Surrogate-model predictions

| formula | theory | remark | work of separation [J/m²] |
|---|---|---|---|
| hexagonal Os(0001) deposited on trigonal SiO2(01-11) | ML-estimated r2SCAN+rVV10 | this method failed a lab check: work of separation | 2 |
| hexagonal C(0001) deposited on orthorhombic IrSi(011) | ML-estimated r2SCAN+rVV10 | - | 0.4 |
| cubic PrB6(111) deposited on rhombohedral Ba3Nb2O8(0001) | ML-estimated r2SCAN+rVV10 | this method failed a lab check: work of separation | 0.8 |
| I-42m NiSi3P4(100) on Pnma SrCO3(101) | ML-estimated r2SCAN+rVV10 | - | 0.6 |
| cubic Ag(100) deposited on tetragonal In(001) | ML-estimated r2SCAN+rVV10 | - | 1.7 |
| cubic Pd(100) deposited on tetragonal PrOBr(001) | ML-estimated r2SCAN+rVV10 | this method failed a lab check: work of separation | 0.7 |
| Pbcn Rh2S3(001) on Fm-3m BaF2(110) | ML-estimated r2SCAN+rVV10 | - | 0.6 |
| Ir(111) on C-terminated Ti3AlC(001) | ML-estimated r2SCAN+rVV10 | this method has passed no lab check, and failed one on pairs that react | 4.6 |